Learned estimates of DFT results for real and hypothetical materials (not calculations).

When amorphous Hf79Zr9Y6In6 oxide is calculated with ML-r2SCAN with HSE06's shift (remark: a learned potential made the glass; this method failed a lab check), the n at 633 nm is 2.094.

We ran ML-r2SCAN with HSE06's shift on melt-quenched amorphous SiCaBON (26.4 at.% Si, 7.4 at.% Ca, 5.1 at.% B, 47.7 at.% O and 13.4 at.% N) (remark: a learned potential made the glass; this method failed a lab check) and found that its n at 633 nm is 1.640.